Calculated results with some random noise added

According to approximate HSE06, the Si-on-Hf substitution paired with N at a site normally held by O at nearest-neighbour distance in HfZrO4 in Pc (an ordered alloy) has a thermodynamic +2/-1 level above the valence band of 2.24 eV.
According to approximate HSE06, the C_O-Nb_Hf complex in monoclinic HfO2 (remark: C_O–Nb_Hf(+7) may not be converged; C_O–Nb_Hf(+5) may not be converged) has a +7/+5 level, VBM-referenced of 1.99 eV.
According to approximate r2SCAN, Ag atom at an interstitial site with charge +2 in ZrO2 (monoclinic, unpaired electrons: 1) has an activation energy for migration (in all three dimensions) of 2.47 eV.
According to approximate r2SCAN, migration of interstitial Hf in GaN in P63mc (wurtzite, charge +2) (remark: In r2SCAN a form with the displaced host atom further from the guest, or the host further rearranged, lies up to 0.1 eV below the lowest compact form) has an activation energy for migration (within the (0 0 1) plane) of 2.11 eV.
According to approximate HSE06, an extra O atom between lattice sites next to Au on the Si sublattice in silicon has a binding energy (positive if they attract) (between neutral defects) of 0.59 eV.
According to approximate HSE06, a nearest-neighbor pair of Zn at a Ga site and substitutional Be on the Ga sublattice in β-Ga2O3 has a 0/-1 thermodynamic level (from VBM) of 1.03 eV.
According to approximate HSE06, the C_Al-C_Al pair in α-Al2O3 (remark: the host may rearrange around C_Al–C_Al(0); C_Al–C_Al(0) may not be converged) has a binding energy for C_Al(0) + C_Al(0) → C_Al–C_Al(0) of 5.61 eV.
According to approximate HSE06, O on N's site next to a vacancy of B in hexagonal BN (remark: v_B can rearrange into a lower defect) has a neutral complex dissociation energy of 6.49 eV.
At the approximate HSE06 level, the F_C-Si_C pair in 4H-SiC in P63mc shows a complex binding energy for total charge +3 of -0.12 eV.
At the approximate HSE06 level, the Ge_Al-Mg_Al complex in wurtzite AlN in P63mc shows a pair binding energy for a Fermi level at the valence band's top of -0.06 eV.
According to approximate HSE06, the nearest-neighbour pair of an interstitial H atom and H at an interstitial site in bixbyite In2O3 has a binding energy (positive if they attract) (H_i(+1) + H_i(+1) → H_i–H_i(+2)) of -0.31 eV.